# Estimates from a network trained on simulations (not simulated directly)

[ML-r²SCAN with HSE06's shift] amorphous Al16.7K9.7Ca9.3Ti8.4O55.9 (remark: a learned potential made the glass; this method failed a lab check): estimated Tauc gap = 4.89 eV
[ML-r²SCAN+rVV10] Cu3TaTe4 (P-43m), (100) surface: specific surface energy = 0.55 J m⁻²
[ML-r2SCAN] Cu6Ni2Sn3Hg3Te12S3 (Cm, No. 8): bulk modulus = 51.6 GPa
[ML-r²SCAN+rVV10] ZrC(100)/1L SnSe2: rigid work of separation = 0.89 J m⁻²